Task: estimate the ML-r²SCAN+rVV10 result for Hf(CN2)2 (Pnnm) (remark: without LO-TO splitting).
Answer: highest optical phonon frequency at Γ 2319 cm⁻¹

Q: What does ML-r2SCAN give for Ta₃Mo₃C (P4/nmm)?
A: The formation enthalpy is -0.32 eV/atom.

Q: What does ML-r²SCAN+U give for CuMnSc₂O₆ (P2₁/c) (calculated at 300 K)?
A: The monoisotopic lattice thermal conductivity is 3.7 W/(m K).

Q: What does ML-r2SCAN give for a (010)-oriented Ba₃Sr₁₉LaIn₃ surface (Pm)?
A: The surface energy per unit area is 0.41 J/m².

Q: What does ML-r2SCAN give for 46Al₂O₃-45.3HfO₂-8.8TiO₂ glass (mol%) (remark: a learned potential made the glass)?
A: The static dielectric constant ε0 is 12.8.

Q: What does ML-r²SCAN+rVV10 give for bilayer ZrTiS4 (remark: this method failed a lab check)?
A: The work of adhesion is 0.296 J/m².

Q: What does ML-r2SCAN give for Zn₂InPN₄ (Pmn2₁)?
A: The shear modulus G is 88 GPa.

Task: estimate the ML-r2SCAN result for LiAgPdF₅ (C2/c).
Answer: hole effective mass mp* 3.3 mₑ

Q: What does an ML model of a dielectric-dependent hybrid + SOC give for the PbTiO₃/Na₀.₅K₀.₅NbO₃ heterojunction, pseudomorphic on SrTiO₃(001) (remark: this method failed a lab check)?
A: The conduction band discontinuity ΔEc (positive if higher in the second layer) is -0.43 eV.

Task: estimate the ML-HSE06 + SOC result for the Ge₀.₁₈₇₅Si₀.₈₁₂₅/In₀.₀₆₂₅Al₀.₉₃₇₅As₀.₃₇₅P₀.₆₂₅ heterojunction, pseudomorphic on GaP(110) (remark: this method failed a lab check).
Answer: valence band discontinuity ΔEv (positive if higher in the first layer) 0.64 eV

Task: estimate the ML-r2SCAN result for Ca₃Zn₂Sn₃ (Cmcm).
Answer: Drude plasma energy ħΩ_p 1.62 eV

Task: estimate the ML-HSE06 result for 37.9La₂O₃-46.9MgO-15.2TeO₂ glass (mol%) (remark: a learned potential made the glass).
Answer: estimated band gap (tail states included) 4.37 eV